Machine-learning estimates, not calculations

surrogate r2SCAN+rVV10 gives a rhombohedral NiS(11-20)/tetragonal TaO2(101) junction a work of separation of 1.64 J/m².
surrogate r2SCAN+rVV10 predicts that a Ga(010) coating on YOF(0001) (remark: this method failed a lab check: a work of adhesion's change between two substrates) has a work of separation of 0.28 J/m².
surrogate r2SCAN+rVV10 gives a cubic NbN(100)/cubic NaCl(100) junction (remark: this method failed a lab check: work of separation) a work of separation of 0.35 J/m².
surrogate r2SCAN+rVV10 gives Fm-3m Rh2P(111) on P-3m1 Ni2In3(10-10) a work of separation of 2.56 J/m².
surrogate r2SCAN+rVV10 gives a rhombohedral LaCuO3(01-12)/cubic ZrRh3(100) junction a work of separation of 6.02 J/m².
surrogate r2SCAN+rVV10 gives Ccce AuSn4(010) on I4/mmm SnF4(001) (remark: this method failed a lab check: work of separation) a work of separation of 0.38 J/m².
surrogate r2SCAN+rVV10 gives an orthorhombic Ba2ZnAs2(010)/cubic RbCl(110) junction a work of separation of 0.36 J/m².
surrogate r2SCAN+rVV10 gives a cubic Pd(100)/tetragonal Zr3Ge(100) junction a work of separation of 4.72 J/m².
surrogate r2SCAN+rVV10 gives Be(0001) on MgTiO3(10−14) (ilmenite structure) (remark: this method failed a lab check: a work of adhesion's change between two substrates) a work of separation of 1.07 J/m².
surrogate r2SCAN+rVV10 gives a K(110) coating on MoSi2(101) (remark: this method has passed no lab check, and failed one on pairs that react) a work of separation of 1.19 J/m².
surrogate r2SCAN+rVV10 gives an orthorhombic NiSi(001)/trigonal CaZn2P2(0001) junction (remark: this method failed a lab check: work of separation) a work of separation of 1.5 J/m².
surrogate r2SCAN+rVV10 predicts that a tetragonal Sn(100)/hexagonal NdGa2(0001) junction has a work of separation of 2.06 J/m².
surrogate r2SCAN+rVV10 gives a tetragonal ThSiO4(110)/rhombohedral Y6WO12(01-12) junction a work of separation of 1.65 J/m².
surrogate r2SCAN+rVV10 predicts that Pm-3n V3Ge(100) on P42/mnm MgF2(100) (remark: this method failed a lab check: work of separation) has a work of separation of 0.91 J/m².
surrogate r2SCAN+rVV10 predicts that a hexagonal VB2(10-12)/rhombohedral KBiS2(10-14) junction (remark: this method failed a lab check: work of separation) has a work of separation of 2.28 J/m².
surrogate r2SCAN+rVV10 predicts that a hexagonal HfB2(0001)/trigonal Ta2C(01-11) junction has a work of separation of 5.05 J/m².